Estimates from a network trained on simulations for real and hypothetical materials.

Formula; Symmetry; Method; Remark; Glass limit of κ_lat [W/(m·K)]
Cu3NiMg4; P4/mmm; ML-DFT-r2SCAN; probably metallic, and in good metals electrons carry most of the heat; 1.0